# Learned estimates of DFT results for possibly hypothetical materials (not simulated directly)

Co1 Mn3 (Cmcm, no. 63) by ML-DFT (r2SCAN) => reflectance at 450 nm 54.1 %
Cd1 Cu1 F7 (P-1, no. 2) by ML-DFT (r2SCAN) => volume per atom 13.0 Å³/atom
Fe1 Ge4 Pt4 Sc1 (I4/mmm, no. 139), neutral Pt-site vacancy, Pt-rich by ML-DFT (r2SCAN) => change in net magnetic moment 0.01 μ_B
TaPd4Au4 (I4/mmm) by ML-DFT (r2SCAN) => unscreened Drude plasma energy 4.31 eV